Surrogate-model predictions for real and hypothetical materials (not calculations).

| Formula | Space group | System | Functional | Remark | Result |
|---|---|---|---|---|---|
| Sr2CdO2Br2 | P1 | - | ML-r2SCAN+rVV10 | - | mean electron effective mass 0.41 electron masses |
| C24H28N2O6 | P-1 | - | ML-HSE | - | predicted band gap 3.52 eV |
| In0.4375Al0.5625As0.375Sb0.625/GaAs (substrate: InSb(110)) | - | - | ML-HSE06 with spin–orbit coupling | this method failed a lab check | hole barrier from the first layer into the second -0.26 eV |
| (102)-oriented Ni7GeP2 surface | I4/mmm | - | ML-r²SCAN | - | surface energy 1.67 J/m² |
| amorphous SiO2/HfO2 with an oxide layer of 50% Ce and 50% Lu, at 3.6×10¹⁴ cations/cm² | - | - | ML-r²SCAN | a learned potential made the glass; this method failed a lab check; the HfO2 is largely crystalline | threshold shift -0.368 V |
| Ga(010)–SnO2(101) interface | - | - | ML-r2SCAN+rVV10 with HSE06 band edges | - | electron barrier -0.28 eV |
| YNb2Ru3 | P4/mmm | - | ML-r²SCAN | - | bulk modulus 182 GPa |
| Mn2VSiO6 | Pnma | - | ML-r2SCAN+U | - | hole mass 8.2 m_e |
| Na3ScWN4 | P31m | - | ML-GGA-PBEsol | - | bulk modulus 71 GPa |
| P63/mmc Re(0001) on P63/m Nb3Te4(10-10) | - | - | ML-r2SCAN+rVV10 | this method failed a lab check | work of separation 2.23 J/m² |
| β-Al1.5In0.25Ga0.25O3/β-Al0.75In0.5Ga0.75O3 (substrate: β-Al0.75Ga1.25O3(−201)) | - | - | an ML model of a dielectric-dependent hybrid with spin–orbit coupling | this method failed a lab check | electron barrier from the first layer into the second -0.87 eV |
| Na9U3Ag2Sn6As2S24 | P-1 | - | ML-HSE | - | predicted band gap 1.87 eV |
| amorphous Pt71Nb20La9 oxide | - | - | ML-r2SCAN+rVV10 | a learned potential made the glass | density 6.99 g/cm³ |
| In2AlWN5 | Ima2 | - | ML-r2SCAN+rVV10 | - | predicted band gap 1.29 eV |
| Ta7TiAl3Fe7 | P21 | - | ML-r²SCAN | - | formation energy -0.17 eV per atom |
| ordered Ga2In2Ge0.5Si0.5Sb2Te | P222 | - | ML-r2SCAN+rVV10 | - | predicted band gap 0.34 eV |
| CaNiTa2O7 | P-1 | (001) surface, from the bulk band edges | ML-r2SCAN+U | - | ionization potential 7.09 eV |
| BaCo4Pt2 | P-3 | - | ML-r²SCAN | - | predicted band gap 0.00 eV |
| (110)-oriented LiTa3O3 surface | Pm-3m | - | ML-r²SCAN | - | work function 3.38 eV |
| LaxBi1−xScO3 (x = 0.5)/KTaO3 (substrate: SrZr0.5Sn0.5O3(001)) | - | - | an ML model of a dielectric-dependent hybrid with spin–orbit coupling | this method failed a lab check | hole barrier from the first layer into the second 0.62 eV |
| Cd(0001)–Ta2C(0001) interface | - | - | ML-r2SCAN+rVV10 | this method failed a lab check | work of separation 2.85 J/m² |
| RbCrF5 | Pmc21 | - | ML-r2SCAN+U | - | hole mass 18.2 m_e |
| TiSi2-type RuAl2(001)/β-SiB3(010) | - | - | ML-r2SCAN+rVV10 with HSE06 band edges | - | valence offset (film less substrate) 1.51 eV |
| a-Nb-Sr-O (cation ratio Nb:Sr = 91:9) | - | - | ML-r2SCAN+rVV10 | a learned potential made the glass | Young's modulus 64 GPa |